Machine-learning estimates (not calculations)

With an ML model of a dielectric-dependent hybrid+SOC, we obtain for the junction between β-Al0.5In0.25Ga1.25O3 and β-AlGaO3, pseudomorphic on β-Al0.5Ga1.5O3(−201) (remark: this method failed a lab check) a CBO (second layer relative to the first layer) of 0.60 eV.

With an ML model of a dielectric-dependent hybrid+SOC, we obtain for Ca0.5Pb0.5Hf0.5Ti0.5O3/YScO3 on KTaO3(001) (remark: this method failed a lab check) a CBO (second layer relative to the first layer) of 2.28 eV.

With an ML model of a dielectric-dependent hybrid+SOC, we obtain for the junction between β-Al0.5In0.25Ga1.25O3 and β-AlGaO3, pseudomorphic on β-Al0.25Ga1.75O3(−201) (remark: this method failed a lab check) a CBO (second layer relative to the first layer) of 0.58 eV.

With an ML model of a dielectric-dependent hybrid+SOC, we obtain for the junction between LaGaO3 and SrZr0.5Sn0.5O3, pseudomorphic on AgNbO3(001) (remark: this method failed a lab check) a CBO (second layer relative to the first layer) of 0.69 eV.

With an ML model of a dielectric-dependent hybrid+SOC, we obtain for KTa0.5Sb0.5O3/LaScO3 on GdScO3(001) (remark: this method failed a lab check) a CBO (second layer relative to the first layer) of 1.67 eV.

Calculations on the junction between KTa0.75Nb0.25O3 and Sr0.5Ca0.5Hf0.5Sn0.5O3, pseudomorphic on SrTiO3(001) with an ML model of a dielectric-dependent hybrid+SOC (remark: this method failed a lab check) yield a CBO (second layer relative to the first layer) of 3.04 eV.

With an ML model of a dielectric-dependent hybrid+SOC, we obtain for the junction between SrHfO3 and LaAl0.25Lu0.75O3, pseudomorphic on SrTiO3(001) (remark: this method failed a lab check) a CBO (second layer relative to the first layer) of 0.97 eV.

Calculations on the junction between K0.5Ag0.5NbO3 and CaZrO3, pseudomorphic on LSAT(001) with an ML model of a dielectric-dependent hybrid+SOC (remark: this method failed a lab check) yield a CBO (second layer relative to the first layer) of 2.84 eV.

Calculations on the junction between LaAl0.5Lu0.5O3 and Sr0.5Pb0.5HfO3, pseudomorphic on SrSnO3(001) with an ML model of a dielectric-dependent hybrid+SOC (remark: this method failed a lab check) yield a CBO (second layer relative to the first layer) of -1.79 eV.

Calculations on the junction between BaSnO3 and KNbO3, pseudomorphic on SrSnO3(001) with an ML model of a dielectric-dependent hybrid+SOC (remark: this method failed a lab check) yield a CBO (second layer relative to the first layer) of -0.03 eV.

With an ML model of a dielectric-dependent hybrid+SOC, we obtain for the junction between SrHf0.25Ti0.75O3 and SrSnO3, pseudomorphic on Ba0.5Ca0.5Hf0.5Ti0.5O3(001) (remark: this method failed a lab check) a CBO (second layer relative to the first layer) of -0.03 eV.

Calculations on K0.5Ag0.5TaO3/AgTaO3 on NdScO3(001) with an ML model of a dielectric-dependent hybrid+SOC (remark: this method failed a lab check) yield a CBO (second layer relative to the first layer) of 0.05 eV.

Calculations on β-Al0.75Ga1.25O3/β-Al0.5In0.25Ga1.25O3 on β-Al0.5Ga1.5O3(010) with an ML model of a dielectric-dependent hybrid+SOC (remark: this method failed a lab check) yield a CBO (second layer relative to the first layer) of -0.60 eV.

Calculations on the junction between AgNbO3 and PbSnO3, pseudomorphic on LaScO3(001) with an ML model of a dielectric-dependent hybrid+SOC (remark: this method failed a lab check) yield a CBO (second layer relative to the first layer) of 0.62 eV.

With an ML model of a dielectric-dependent hybrid+SOC, we obtain for SrSnO3/LaScO3 on Ba0.5Sr0.5TiO3(001) (remark: this method failed a lab check) a CBO (second layer relative to the first layer) of 2.45 eV.

With an ML model of a dielectric-dependent hybrid+SOC, we obtain for the junction between CaSn0.5Ti0.5O3 and KTaO3, pseudomorphic on AgTaO3(001) (remark: this method failed a lab check) a CBO (second layer relative to the first layer) of -1.22 eV.